# Learned estimates of DFT results for materials that may not exist (not simulated directly)

amorphous Fe–Cr–Si–O (71 at.% Fe, 4 at.% Cr, 6 at.% Si and 19 at.% O) | ML-r2SCAN meta-GGA (remark: a learned potential made the glass) | formation energy -0.32 eV/atom
PtAuTi2 [P4/mmm] | ML-r2SCAN meta-GGA | plasma frequency 5.14 eV